Estimated by a model fitted to DFT

compound & symmetry & case & method & migration barrier [eV] \\
\hline
Al$_{5}$O$_{12}$Y$_{3}$ & Ia-3d & migration of the N interstitial, garnet, q = -3 & estimated r2SCAN & 1.45 \\
GeO$_{2}$ & P3$_{1}$21 & $\mathrm{V_{O}}$-mediated $\mathrm{Br_{O}}$ diffusion, α-quartz, q = +1 & ML-predicted r2SCAN & 3.35 \\
BN & F-43m & K migration by the interstitial mechanism, zinc-blende, charge +1 & ML-predicted r2SCAN & 1.73 \\
ZnTe & F-43m & W migration by the vacancy mechanism, zinc-blende, on Zn's site, paired with a vacancy of Zn, charge 0 & ML-estimated r2SCAN & 1.82 \\
GaN & P63mc & Li migration by the vacancy mechanism, wurtzite, on Ga's site, paired with a vacancy of Ga, charge -5 & ML-estimated r2SCAN & 1.92 \\
N$_{2}$OSi$_{2}$ & Cmc2$_{1}$ & $\mathrm{V_{N}}$-mediated $\mathrm{C_{N}}$ diffusion, orthorhombic, q = +2 & surrogate r2SCAN & 3.95 \\
SeZn & F-43m & migration of the Pd interstitial, zinc-blende, q = 0 & surrogate r2SCAN & 0.4 \\
OZn & P6$_{3}$mc & migration of the F interstitial, wurtzite, q = +1 & ML-HSE06 & 1.83 \\
NiSi & Pnma & $\mathrm{V_{Si}}$-mediated $\mathrm{Zn_{Si}}$ diffusion, orthorhombic & ML-estimated r2SCAN & 1.72 \\
AsGa & F-43m & migration of the Si interstitial, zinc-blende, q = +4 & ML-estimated r2SCAN & 1.75 \\
OSn & P4/nmm & migration of the Br interstitial, tetragonal, q = +1 & estimated r2SCAN & 0.68 \\
In$_{2}$O$_{3}$ & Ia-3 & $\mathrm{V_{In}}$-mediated $\mathrm{Na_{In}}$ diffusion, bixbyite, q = -5 & ML-predicted HSE06 & 1.91 \\
BAs & F-43m & Cr migration by the interstitial mechanism, zinc-blende, charge 0 & estimated HSE06 & 1.45 \\
C & Fd-3m & O migration by the interstitial mechanism, diamond-cubic, charge -2 & ML-r2SCAN & 2.82 \\
Se$_{2}$W & P6$_{3}$/mmc & migration of the Fe interstitial, bulk 2H, q = 0 & ML-predicted r2SCAN & 1.08 \\
Cu$_{2}$O & Pn-3m & migration of the Pt interstitial, cuprite, q = +2 & ML-estimated r2SCAN & 1.08 \\
La2O3 & P-3m1 & Cu migration by the interstitial mechanism, hexagonal, charge -1 & ML-r2SCAN & 0.84 \\
Al2O3 & R-3c & Ni migration by the vacancy mechanism, corundum, on Al's site, paired with a vacancy of Al, charge -2 & ML-predicted HSE06 & 2.46 \\
O$_{2}$Sn & P4$_{2}$/mnm & migration of the Ti interstitial, rutile, q = +2 & estimated r2SCAN & 1.14 \\
CSi & P6$_{3}$mc & $\mathrm{V_{C}}$-mediated $\mathrm{Cu_{C}}$ diffusion, 4H, q = +1 & ML-estimated HSE06 & 3.43 \\
SiO2 & P3221 & Fe migration by the interstitial mechanism, α-quartz, charge +3 & ML-predicted r2SCAN & 0.24 \\
S$_{2}$W & P6$_{3}$/mmc & migration of the Cu interstitial, bulk 2H, q = +2 & ML-r2SCAN & 0.61 \\
ZnS & F-43m & Ti migration by the interstitial mechanism, zinc-blende, charge +1 & estimated r2SCAN & 1.3 \\
AlAs & F-43m & N migration by the interstitial mechanism, zinc-blende, charge -3 & estimated r2SCAN & 1.57 \\